Predictions of a model fitted to DFT for real and hypothetical materials.

Calculations on cubic HfC (100) on a cubic GaSb (110) substrate with ML-r²SCAN+rVV10 with HSE06 band edges (remark: this method failed a lab check) yield an n-type Schottky barrier height of 0.5 eV.
Calculations on cubic YB6 (111) on a hexagonal ZnO (0001)B substrate, coincidence cell 2 with ML-r²SCAN+rVV10 with HSE06 band edges (remark: this method failed a lab check) yield an n-type Schottky barrier height of -0.1 eV.
Calculations on Pm-3n W(100) on I4/mmm Bi2O2Se(112) with ML-r²SCAN+rVV10 with HSE06 band edges (remark: this method failed a lab check) yield an n-type Schottky barrier height of -0.5 eV.
With ML-r²SCAN+rVV10 with HSE06 band edges, we obtain for Pnma Ir2Si(001) on I4122 BeN2(110) (remark: this method failed a lab check) an n-type Schottky barrier height of 1.8 eV.
Calculations on cubic Au (100) on a cubic PbSe (100) substrate with ML-r²SCAN+rVV10 with HSE06 band edges (remark: this method failed a lab check) yield an n-type Schottky barrier height of 0.0 eV.
With ML-r²SCAN+rVV10 with HSE06 band edges, we obtain for cubic Au (110) on a GaSe (0001) (P-6m2) substrate (remark: this method failed a lab check) an n-type Schottky barrier height of 0.6 eV.
With ML-r²SCAN+rVV10 with HSE06 band edges, we obtain for Pa-3 PdAs2(100) on P42/nmc ZrO2(001) (remark: this method failed a lab check) an n-type Schottky barrier height of 1.5 eV.
Calculations on tetragonal TaMoN (001) on a tetragonal InPS4 (100) substrate with ML-r²SCAN+rVV10 with HSE06 band edges (remark: this method failed a lab check) yield an n-type Schottky barrier height of 1.5 eV.
With ML-r²SCAN+rVV10 with HSE06 band edges, we obtain for Fm-3m ThSe(100) on P21 Te2O5(001) (remark: this method failed a lab check) an n-type Schottky barrier height of 0.4 eV.
With ML-r²SCAN+rVV10 with HSE06 band edges, we obtain for orthorhombic Cu3Al (001) on a cubic Na2O (111) substrate (remark: this method failed a lab check) an n-type Schottky barrier height of 2.5 eV.
Calculations on P-31m Ta2N(0001) on Fm-3m NaBr(100) with ML-r²SCAN+rVV10 with HSE06 band edges (remark: this method failed a lab check) yield an n-type Schottky barrier height of 0.7 eV.
Calculations on cubic LaZn (100) on a rhombohedral InF3 (0001) substrate, coincidence cell 2 with ML-r²SCAN+rVV10 with HSE06 band edges (remark: this method failed a lab check) yield an n-type Schottky barrier height of -0.1 eV.
Calculations on Im-3m V(110) on Pmn21 AgCd2GaS4(100) with ML-r²SCAN+rVV10 with HSE06 band edges (remark: this method failed a lab check) yield an n-type Schottky barrier height of 0.1 eV.
Calculations on Cmcm YGe(001) on Pbca HfO2(010) with ML-r²SCAN+rVV10 with HSE06 band edges (remark: this method failed a lab check) yield an n-type Schottky barrier height of 1.3 eV.
With ML-r²SCAN+rVV10 with HSE06 band edges, we obtain for hexagonal Ti5Si3 (10-10) on a tetragonal HgCdTe2 (100) [zincblende (110)] substrate (remark: this method failed a lab check) an n-type Schottky barrier height of -0.4 eV.
With ML-r²SCAN+rVV10 with HSE06 band edges, we obtain for cubic Nb (100) on a cubic Y2O3 (110) substrate (remark: this method failed a lab check) an n-type Schottky barrier height of 1.2 eV.